Estimated by a model fitted to DFT

* zinc-blende indium(III) phosphide, substitutional Ta impurity at the In site adjacent to a substitutional Y impurity at the In site (TaIn–YIn): estimated HSE binding energy (positive if they attract) (Ta_In(+1) + Y_In(0) → Ta_In–Y_In(+1)) 0.06 eV
* monoclinic hafnium dioxide (#14), substitutional Lu impurity at the Hf site adjacent to the Hf self-interstitial (Lu$_{Hf}$–Hf$_{i}$): ML-predicted HSE (remark: shallow levels aren't counted) transition level above valence band (+2/+1) 4.03 eV
* carbon (C) (#227), Ti-vacancy complex (TiC–VC): ML-HSE binding energy (positive if they attract) (Fermi level at the conduction band's bottom) 8.79 eV
* In2O3 (Ia-3), C migration by the interstitial mechanism, bixbyite, charge +2: ML-r²SCAN migration barrier 1.58 eV
* θ-Al2O3 (C2/m), La on Al's site next to interstitial Li: estimated HSE binding energy (positive if they attract) (La_Al(0) + Li_i(-1) → La_Al–Li_i(-1)) 0.77 eV
* zinc-blende gallium(III) arsenide, substitutional Fe impurity at the Ga site adjacent to a substitutional Na impurity at the Ga site (FeGa–NaGa): ML-HSE (remark: shallow levels aren't counted) transition level below conduction band (0/-1) 1.16 eV
* ordered Hf$_{0.5}$Zr$_{0.5}$O$_{2}$ (#7), substitutional Ga impurity at the Hf site adjacent to a substitutional Te impurity at the O site (GaHf–TeO), ordered alloy: ML-predicted HSE binding energy (positive if they attract) (Fermi level at the host's own trapped hole's level) 2.7 eV
* wurtzite AlN (P63mc), Ga on N's site next to Mn on Al's site: surrogate HSE (remark: shallow levels aren't counted) transition level below conduction band (-2/-3) 0.26 eV
* 2H-molybdenum(IV) sulfide (#194), substitutional F impurity at the S site adjacent to a substitutional Mg impurity at the Mo site (FS–MgMo): ML-estimated HSE binding energy (positive if they attract) (F_S(+1) + Mg_Mo(-2) → F_S–Mg_Mo(-1)) 2.14 eV
* m-zirconium oxide, substitutional Na impurity at the Zr site adjacent to a substitutional Sr impurity at the Zr site (NaZr–SrZr): surrogate HSE binding energy (positive if they attract) (between neutral defects) 1.85 eV
* rock-salt titanium monocarbide, V$_{Ti}$-mediated Cr$_{Ti}$ diffusion: surrogate r²SCAN migration barrier 5.2 eV
* 2H-tungsten disulphide, substitutional Lu impurity at the W site adjacent to a substitutional Ti impurity at the W site (LuW–TiW): ML-HSE binding energy (positive if they attract) (Fermi level at the valence band's top) 0.2 eV
* 4H-SiC (P63mc), Au on C's site next to Mg on Si's site: ML-predicted HSE binding energy (positive if they attract) (Au_C(-1) + Mg_Si(-2) → Au_C–Mg_Si(-3)) -0.01 eV
* wurtzite GaN (P63mc), interstitial Cl next to interstitial Ga: ML-predicted HSE binding energy (positive if they attract) (Fermi level at the conduction band's bottom) 1.29 eV
* β-gallia, substitutional B impurity at the Ga site adjacent to a substitutional Y impurity at the Ga site (BGa–YGa): surrogate HSE binding energy (positive if they attract) (Fermi level at mid-gap) 0.37 eV
* α-quartz silicon dioxide, substitutional Te impurity at the O site adjacent to an interstitial F atom (Te$_{O}$–F$_{i}$): ML-HSE binding energy (positive if they attract) (Te_O(+1) + F_i(+1) → Te_O–F_i(+2)) 3.22 eV
* h-BN (P63/mmc), B on N's site next to Fe on B's site: estimated HSE binding energy (positive if they attract) (B_N(0) + Fe_B(0) → B_N–Fe_B(0)) 1.9 eV
* IGZO (InGaZnO$_{4}$) (#10), substitutional I impurity at the O site adjacent to an interstitial F atom (I$_{O}$–F$_{i}$), ordered alloy: surrogate HSE (remark: shallow levels aren't counted) transition level above valence band (+1/0) 0.93 eV
* zinc-blende SiGe (F-43m), Sb on Si's site next to interstitial Ni, an ordered alloy: ML-estimated HSE binding energy (positive if they attract) (between neutral defects) 0 eV
* magnesia (MgO) (#225), interstitial Cl atom adjacent to an interstitial vanadium atom: ML-predicted HSE (remark: shallow levels aren't counted) transition level above valence band (+4/+3) 1.6 eV
* diamond-cubic germanium, Zn-vacancy complex (ZnGe–VGe): ML-predicted HSE binding energy (positive if they attract) (Zn_Ge(-2) + v_Ge(0) + h⁺ → Zn_Ge–v_Ge(-1)) 1.28 eV
* TiO2 (I41/amd), Ta migration by the vacancy mechanism, anatase, on Ti's site, paired with a vacancy of Ti, charge -3: surrogate HSE migration barrier 2.87 eV
* rutile SnO$_{2}$ (P4$_{2}$/mnm), complex of a Re substitutional on Sn and a Nb substitutional on Sn: estimated HSE binding energy (positive if they attract) (Nb_Sn(+1) + Re_Sn(+1) → Nb_Sn–Re_Sn(+2)) -0.14 eV